Surrogate-model predictions

estimated HSE06 run on SrTiO3 [I4/mcm], interstitial Te carrying total charge -2, tetragonal finished: hopping barrier for long-range diffusion = 1.33 eV
ML-estimated HSE06 run on monoclinic HfO2 [P21/c], nearest-neighbour pair of a single F atom replacing O and B at a site normally held by Hf (remark: shallow levels aren't counted) finished: ε(+2/+1) − E_V = 0.44 eV
surrogate HSE06 run on cubic diamond (C), nearest-neighbour pair of an extra H atom between lattice sites and one Zn atom in place of a host C atom finished: Fermi-level-dependent binding energy at mid-gap = 3.47 eV
ML-HSE06 run on β-Ga2O3 [C2/m], first-neighbour pair formed by La occupying one Ga site and substitutional Li on the Ga site finished: pair binding energy for a Fermi level at the conduction band's bottom = 0.31 eV
ML-estimated HSE06 run on α-Al2O3, C at a site normally held by O next to Li on the Al sublattice finished: charge-conserving binding energy for C_O(+4) + Li_Al(-2) → C_O–Li_Al(+2) = 4.55 eV
ML-HSE06 run on 3C-SiC, complex of indium substituting for carbon and zinc on the silicon site finished: binding energy for In_C(+2) + Zn_Si(0) → In_C–Zn_Si(+2) = 2.52 eV
ML-estimated HSE06 run on h-BN [P63/mmc], nearest-neighbour configuration of one Mo atom in place of a host B atom and C substituting for B (remark: shallow levels aren't counted) finished: (-1/-2) level measured from the valence band maximum = 5.26 eV
ML-HSE06 run on bixbyite Sc2O3, P in place of one Sc atom paired with a Ni interstitial (remark: shallow levels aren't counted) finished: thermodynamic charge transition level (-2/-4) from the valence band = 5.36 eV
estimated HSE06 run on wurtzite GaN [P63mc], nearest-neighbor pair of substitutional Mn on the Ga sublattice and substitutional Ge on the Ga sublattice finished: binding energy for Ge_Ga(+1) + Mn_Ga(0) → Ge_Ga–Mn_Ga(+1) = 0.09 eV
ML-HSE06 run on B4 ZnO, Li_i-Li_i complex finished: fixed-charge binding energy (q = +2) = -0.32 eV
surrogate HSE06 run on silicon, nearest-neighbour configuration of Ag occupying one Si site and interstitial Mn finished: binding energy (positive if they attract) (between neutral defects) = 2.03 eV
ML-estimated HSE06 run on alpha-quartz SiO2 [P3221], complex of C substituting for Si and a Sc_Si substitution finished: defect-pair binding energy for C_Si(+1) + Sc_Si(0) → C_Si–Sc_Si(+1) = 1.35 eV
ML-HSE06 run on zinc-blende BAs, one Si atom in place of a host As atom and the Na_B substitutional defect side by side finished: complex binding energy for total charge -2 = -0.25 eV
ML-estimated r2SCAN run on In2O3 [Ia-3], W migration by the vacancy mechanism, bixbyite, on In's site, paired with a vacancy of In, charge 0 finished: migration barrier = 3.24 eV
ML-predicted HSE06 run on monoclinic ZrO2 [P21/c], complex of indium at a zirconium site and tantalum on the zirconium site (remark: shallow levels aren't counted) finished: +2/+1 ionization level above the VBM = 0.28 eV
ML-predicted HSE06 run on bulk 2H-MoS2, P replacing a S atom paired with a Na_i interstitial finished: complex binding energy for total charge 0 = 0.55 eV
ML-estimated r2SCAN run on ZnTe, +2 state of Co_i, zinc-blende finished: hopping barrier for long-range diffusion = 0.47 eV
ML-r2SCAN run on rock-salt MgO, -1 state of the Fe_Mg–V_Mg complex finished: energy barrier for diffusion (excluding formation) = 2.28 eV
ML-r2SCAN run on Si3N4, As on interstitial sites in charge state 0, β-phase finished: migration barrier = 0.27 eV
ML-HSE06 run on 2H-WS2, Nb-on-W substitution immediately neighbouring a single Ca atom replacing W (remark: shallow levels aren't counted) finished: ε(0/-1) above the valence band maximum = 0.21 eV
ML-estimated HSE06 run on anatase TiO2, Fe substituting for Ti paired with Ni substituting for Ti (remark: shallow levels aren't counted) finished: transition level for -3/-4 relative to the VBM = 3.64 eV
ML-estimated HSE06 run on fluorite CaF2, Si on Ca's site next to Si on F's site (remark: shallow levels aren't counted) finished: thermodynamic charge transition level (+3/+2) from the valence band = 3.89 eV
ML-estimated HSE06 run on Hf0.5Zr0.5O2 in hafnia's polar orthorhombic form, with Hf and Zr in alternate (001) planes, Ga on Hf's site next to Sb on Zr's site (remark: shallow levels aren't counted) finished: ε(+2/+1) above the valence band maximum = 0.45 eV
ML-r2SCAN run on germanium, interstitially diffusing Ru with charge +2 finished: migration barrier = 0.91 eV